Estimates from a network trained on simulations (not simulated directly)

| Compound | Symmetry | Functional | Conduction spin splitting [meV] |
|---|---|---|---|
| Li₂PS₃ | P2₁2₁2₁, #19 | ML-r²SCAN + SOC | 0 |
| Ra₄(HF₂)(PF₆)₃F₄ | P-1, #2 | ML-r²SCAN + SOC | 0 |